Machine-learning estimates, not calculations

crystal  space group  case  method  result
4H-SiC  P63mc  Hf on C's site next to Si on C's site  ML-estimated DFT-HSE06  E_bind (energy cost of separating the pair) for Hf_C^2+ + Si_C^0 -> (Hf_C-Si_C)^2+ 0.77 eV
alpha-Al2O3  -  chlorine–cadmium defect pair (Cl_i–Cd_Al)  estimated DFT-HSE06  E_bind (energy cost of separating the pair) for neutral pair from neutral constituents 3.06 eV
monoclinic HfO2  P2_1/c, #14  beryllium–tellurium defect pair (Be_i–Te_O)  ML-DFT-HSE06  E_bind (energy cost of separating the pair) for neutral pair from neutral constituents 0.72 eV